Estimated by a model fitted to DFT

ML-predicted r²SCAN+rVV10 run on LaPd3(100) grown on CuAl2(211) finished: separation work = 3.75 J/m2
ML-predicted r²SCAN+rVV10 run on LaNi2(111) grown on MgBe2N2(0001) (remark: this method failed a lab check: work of separation) finished: separation work = 1.37 J/m2
ML-predicted r²SCAN+rVV10 run on Pm-3m TbHg(111) on I4/mcm Ta2Si(112) finished: separation work = 3.37 J/m2
ML-predicted r²SCAN+rVV10 run on Tl(0001) deposited on BaO-terminated BaZrO3(001) (cubic perovskite structure) (remark: this method failed a lab check: a work of adhesion's change between two substrates) finished: ideal work of separation (W_sep) = 0.56 J/m2
ML-predicted r²SCAN+rVV10 run on Cu3Sn(100) grown on ZnO(10-10) (remark: this method failed a lab check: work of separation) finished: separation work = 1.29 J/m2
ML-predicted r²SCAN+rVV10 run on Pm-3m TiIr3(110) on Im-3m Cr(100) finished: separation work = 5.05 J/m2
ML-predicted r²SCAN+rVV10 run on Fm-3m Cu(100) on P63/mmc Zr2N2S(0001) (remark: this method failed a lab check: work of separation) finished: separation work = 1.75 J/m2
ML-predicted r²SCAN+rVV10 run on Fm-3m HoS(100) on R-3m Ba3As2O8(01-12) (remark: this method failed a lab check: work of separation) finished: separation work = 0.98 J/m2
ML-predicted r²SCAN+rVV10 run on TaS2(0001) grown on Ba3V2O8(0001) (remark: this method failed a lab check: work of separation) finished: separation work = 0.39 J/m2
ML-predicted r²SCAN+rVV10 run on LaCuO2(01-12) grown on Sr2TiO4(001) finished: separation work = 1.09 J/m2
ML-predicted r²SCAN+rVV10 run on CaNb2O6(010) grown on t-HfO2(100) finished: separation work = 1.91 J/m2
ML-predicted r²SCAN+rVV10 run on PdTe(0001) grown on YNi2(100) finished: separation work = 3.64 J/m2
ML-predicted r²SCAN+rVV10 run on hexagonal Co(10-11) grown on NbRu(101) finished: separation work = 4.98 J/m2
ML-predicted r²SCAN+rVV10 run on RbErO2(0001) grown on MgV2O6(001) finished: separation work = 0.31 J/m2
ML-predicted r²SCAN+rVV10 run on tetragonal MoO2(001) grown on Nb5Se4(100) finished: separation work = 0.84 J/m2
ML-predicted r²SCAN+rVV10 run on Pm-3m ThRh3(110) on Im-3 IrAs3(110) (remark: this method failed a lab check: work of separation) finished: separation work = 3.8 J/m2